Estimated by a model fitted to DFT

estimated r²SCAN+rVV10 predicts that a Ni2B (101)/RhTe (10-10) junction has an ideal work of separation of 2.27 J m-2. estimated r²SCAN+rVV10 predicts that an Ag2BaSnSe4 (010)/PtS (101) junction has an ideal work of separation of 0.86 J m-2. estimated r²SCAN+rVV10 predicts that a LaSb (100)/monoclinic ZrO2 (11-1) junction (remark: this method failed a lab check: work of separation) has an ideal work of separation of 0.81 J m-2. estimated r²SCAN+rVV10 gives a BiInO3 (010)/Cu2O (110) junction an ideal work of separation of 1.49 J m-2. estimated r²SCAN+rVV10 gives a HoHg (110)/Y2BiO2 (101) junction an ideal work of separation of 1.74 J m-2. estimated r²SCAN+rVV10 gives a Nb4N5 (001)/LiPb (10-11) junction an ideal work of separation of 1.67 J m-2. estimated r²SCAN+rVV10 predicts that a body-centered cubic W (111)/Sb (0001) junction has an ideal work of separation of 2.86 J m-2. estimated r²SCAN+rVV10 predicts that a Bi2Te3 (0001)/WO3 (001) junction has an ideal work of separation of 0.24 J m-2. estimated r²SCAN+rVV10 gives an Au (001) coating on B-terminated W2B (001) (remark: this method has passed no lab check, and failed one on pairs that react) an ideal work of separation of 2.75 J m-2. estimated r²SCAN+rVV10 predicts that a TaSi2 (10-10)/SmRh (100) junction has an ideal work of separation of 4.46 J m-2. estimated r²SCAN+rVV10 predicts that a Be (10-10)/Rh2P (110) junction has an ideal work of separation of 3.39 J m-2. estimated r²SCAN+rVV10 predicts that a V (100)/PtO2 (010) junction (remark: this method failed a lab check: work of separation) has an ideal work of separation of 7.12 J m-2.